Estimated by a model fitted to DFT

Calculations on the YP (100)/Hf2Si (001) interface with estimated r²SCAN+rVV10 yield a work of separation of 2.6 J m⁻².

With estimated r²SCAN+rVV10, we obtain for the ErAs (100)/BaCl2 (100) interface (remark: this method failed a lab check: work of separation) a work of separation of 0.6 J m⁻².

Calculations on the interface between Cu (111) and bismite-structured Bi2O3 (−101) with estimated r²SCAN+rVV10 (remark: this method failed a lab check: a work of adhesion's change between two substrates) yield a work of separation of 0.9 J m⁻².

With estimated r²SCAN+rVV10, we obtain for Pbcn Mo2C(010) on Fm-3m Th(110) a work of separation of 3.8 J m⁻².

With estimated r²SCAN+rVV10, we obtain for the NiAl (111)/CuCrO2 (1-102) interface (remark: this method failed a lab check: work of separation) a work of separation of 1.7 J m⁻².

Calculations on the BaTe (100)/Na2HgO2 (001) interface with estimated r²SCAN+rVV10 yield a work of separation of 0.5 J m⁻².

Calculations on the TiAl3 (112)/Ni3C (11-23) interface with estimated r²SCAN+rVV10 yield a work of separation of 4.3 J m⁻².

With estimated r²SCAN+rVV10, we obtain for the SrAg5 (0001)/HfSiS (001) interface a work of separation of 1 J m⁻².

With estimated r²SCAN+rVV10, we obtain for the MnPt (110)/ScF3 (110) interface (remark: this method failed a lab check: work of separation) a work of separation of 0.8 J m⁻².

Calculations on the hexagonal La (0001)/hexagonal ZnS (10-10) interface with estimated r²SCAN+rVV10 (remark: this method failed a lab check: work of separation) yield a work of separation of 1.9 J m⁻².

Calculations on the Mo3Ge (111)/RhTe (10-11) interface with estimated r²SCAN+rVV10 yield a work of separation of 3.6 J m⁻².

With estimated r²SCAN+rVV10, we obtain for the InTe (111)/MgCu2 (111) interface a work of separation of 1.7 J m⁻².

Calculations on P6/mmm ScB2(11-20) on Pna21 ZnGeN2(010) with estimated r²SCAN+rVV10 (remark: this method failed a lab check: work of separation) yield a work of separation of 3.2 J m⁻².

With estimated r²SCAN+rVV10, we obtain for the FeNi3 (110)/La2O2Te (103) interface (remark: this method failed a lab check: work of separation) a work of separation of 1.5 J m⁻².

Calculations on the β-Co (100)/SrPd5 (0001) interface with estimated r²SCAN+rVV10 yield a work of separation of 3.5 J m⁻².

With estimated r²SCAN+rVV10, we obtain for I-4 Zr3Te(110) on Pm-3m YbPd(110) a work of separation of 2.8 J m⁻².

Calculations on Fm-3m CaO(100) on P42/mnm RuIn3(101) with estimated r²SCAN+rVV10 yield a work of separation of 0.7 J m⁻².

With estimated r²SCAN+rVV10, we obtain for the interface between Cu (001) and MnP-structured PtSi (111) (remark: this method has passed no lab check, and failed one on pairs that react) a work of separation of 2.9 J m⁻².

Calculations on the PdSi (011)/LiF (100) interface with estimated r²SCAN+rVV10 (remark: this method failed a lab check: work of separation) yield a work of separation of 0.4 J m⁻².

With estimated r²SCAN+rVV10, we obtain for 4H SiC(10-10) on Pmn21 Cu2ZnSiS4(110) a work of separation of 1.7 J m⁻².

Calculations on the TaN (10-10) (P-6m2)/V3Sb (110) interface with estimated r²SCAN+rVV10 yield a work of separation of 3.9 J m⁻².

Calculations on the ZrTe5 (010)/LiPd (10-10) interface with estimated r²SCAN+rVV10 yield a work of separation of 1.4 J m⁻².

With estimated r²SCAN+rVV10, we obtain for the RbTmO2 (0001)/Li2PdO2 (011) interface a work of separation of 0.4 J m⁻².

With estimated r²SCAN+rVV10, we obtain for the CuAl2 (110)/trigonal GeO2 (10-10) interface (remark: this method failed a lab check: work of separation) a work of separation of 2.9 J m⁻².

With estimated r²SCAN+rVV10, we obtain for the Cu (100)/Ca3VN3 (100) interface (remark: this method failed a lab check: work of separation) a work of separation of 1.1 J m⁻².

Calculations on the Ni2Si (001)/SiO2 (100) (I-42d) interface with estimated r²SCAN+rVV10 (remark: this method failed a lab check: work of separation) yield a work of separation of 2.4 J m⁻².

With estimated r²SCAN+rVV10, we obtain for the BaNbO3 (100)/AuSn4 (110) interface a work of separation of 1.1 J m⁻².

With estimated r²SCAN+rVV10, we obtain for the Sr4As2O (101)/KLaS2 (0001) interface a work of separation of 0.7 J m⁻².

With estimated r²SCAN+rVV10, we obtain for P-3m1 Mg3Sb2(10-11) on P212121 BaGeO3(001) a work of separation of 0.7 J m⁻².

With estimated r²SCAN+rVV10, we obtain for the Mg (10-10)/TiSe2 (0001) interface a work of separation of 1.1 J m⁻².

Calculations on the TmMg (100)/CdP2 (100) interface with estimated r²SCAN+rVV10 (remark: this method failed a lab check: work of separation) yield a work of separation of 2.3 J m⁻².

Calculations on the Sr2Si (001)/Sm2O2S (01-11) interface with estimated r²SCAN+rVV10 yield a work of separation of 0.8 J m⁻².